Machine-learning estimates, not calculations

The nearest-neighbour pair of W on the Hf sublattice and W at a site normally held by Hf in monoclinic HfO2 [P21/c] was studied in ML-predicted HSE06 (remark: shallow levels aren't counted), where its E_C − ε(-1/-2) equals 0.64 eV.

Within estimated HSE06, Be at a site normally held by Si as a nearest neighbour of the Zn-on-Si substitution in 4H-SiC (remark: shallow levels aren't counted) is found to have a 0/-1 level below the conduction band minimum of 2.7 eV.

A single Li atom replacing Zn directly beside the Ga_O substitutional defect in zincite (ZnO) was studied in ML-estimated HSE06 (remark: shallow levels aren't counted), where its transition level below conduction band (+4/+2) equals 2.07 eV.

A complex of an I atom occupying an O site and Mg replacing a Ga atom in beta-Ga2O3 [C2/m] was studied in ML-predicted HSE06 (remark: shallow levels aren't counted), where its energy of the +1/0 transition below the conduction band bottom equals 3.05 eV.

Pd on Si's site next to interstitial Cl in Si-I was studied in ML-HSE06 (remark: shallow levels aren't counted), where its E_C − ε(0/-1) equals 0.16 eV.

A Li_i interstitial beside N substituting for C in diamond was studied in ML-HSE06 (remark: shallow levels aren't counted), where its transition level below conduction band (+2/+1) equals 4.23 eV.